Machine-learning estimates, not calculations

Crystal	Case	Functional	Binding energy (positive if they attract) (Fe_Hf(-1) + N_O(+4) → Fe_Hf–N_O(+3)) [eV]
monoclinic HfO2	first-neighbour pair formed by N on the O sublattice and the Fe_Hf substitutional defect	estimated HSE06	2.15